AuAlGa4S8 in F-43m; ML-r2SCAN meta-GGA; zero point energy: 41.2 meV/atom
BaY5Au6 in Cmmm; ML-r2SCAN meta-GGA; resistivity times mean free path along worst axis: 20.7 ×10⁻¹⁶ Ω m²
Na4VCr3Ag2O16 in P-1; ML-r2SCAN+U shifted to the HSE06 gap; onset of direct absorption at 10 per μm: 2.01 eV
BaNpIn2F12 in P3; ML-r2SCAN meta-GGA; hydrostatic bulk modulus: 52 GPa
In3Sb4P3Se14S4 in C2/c; ML-r2SCAN+rVV10; elastic constant (C12): 14 GPa
HfAs4O12 in P21/c; ML-HSE06 hybrid DFT; predicted least direct gap: 5.19 eV
LaGd15Bi16O48 in P1, at 300 K; ML-r2SCAN meta-GGA; heat capacity weighted anharmonic linewidth percent of frequency: 4.11
Tl2RbAsCl6 in Fm-3m; ML-r2SCAN+rVV10 shifted to the HSE06 gap; onset of direct absorption at 1 per μm: 4.19 eV
Cu4VO8 in C2/m; ML-r2SCAN meta-GGA; mean sound speed: 3.14 km/s
Ta3WCo12 in Pmmm; ML-r2SCAN meta-GGA; elastic constant (C12): 187 GPa
C9H13BrO3 in P21; ML-r2SCAN with spin–orbit coupling; conduction spin splitting: 0.1 meV
Y2VZnN in P4/mmm; ML-r2SCAN meta-GGA; mean interband ε2 from 800 to 2500 nm: 20.9
C16H12Cl2HgBr4O2 in P-1; ML-r2SCAN+rVV10; universal anisotropy index: 2.9
Y3CrO6 in R-3, at 300 K; ML-r2SCAN+U; frequency below which heat is carried (90%): 160 cm-1
CoHf3Te6 in R-3; ML-r2SCAN+rVV10; density: 8.61 g/cm³
Ba3Ga4Pd3 in C2/m; ML-r2SCAN meta-GGA; resistivity times mean free path: 24.7 ×10⁻¹⁶ Ω m²